ML estimates for possibly hypothetical materials:

crystal & symmetry & case & method & result \\
\hline
hexagonal zirconium manganese antimonide (Zr₅MnSb₃) & P6₃/mcm & (101̄0) face & ML-BEEF-vdW, on RPBE's structures & ΔE_OH* (BEEF-vdW) -1.89 eV \\
tetragonal CaAg₄In₈ intermetallic & I4/mmm & (001) face & an ML model of the study of adsorption in HSE06 (starting from r²SCAN+rVV10's structures) & ΔE_ads(CO) at the HSE06 level -0.35 eV \\
triclinic LaBiSbO₆ & P1̄ & (113) face & ML-r²SCAN & H adsorption energy (r2SCAN) -1.85 eV \\
orthorhombic GdSbS₃ & Pnma & (011) face & ML-RPBE & H adsorption energy (RPBE) 0.64 eV \\
cubic yttrium scandium telluride (YSc₆Te₈) & Fm3̄m & (100) face & ML-r²SCAN & O adsorption energy (r2SCAN) -1.55 eV \\
tetragonal ZnSiAs₂ & I4̄2d & (110) face & an ML model of the study of adsorption in HSE06 (starting from r²SCAN's structures) & ΔE_ads(OH) at the HSE06 level -0.24 eV \\
tetragonal hafnium palladium telluride (Hf₅Pd₂₅Te₈) & I4/m & (100) face & an ML model of the study of adsorption in HSE06 (starting from r²SCAN+rVV10's structures) & ΔE_S* (HSE06) -0.52 eV \\
tetragonal TiSiSe & P4/nmm & (001) face & an ML model of the study of adsorption in HSE06 (starting from r²SCAN's structures) & ΔE_C* (HSE06) 4.63 eV \\